Re(10-10) [P63/mmc]/YScO3(110) [Pnma] Schottky contact | ML-r2SCAN+rVV10 with HSE06 band edges (remark: this method failed a lab check) | barrier height Φ_Bn: 2.69 eV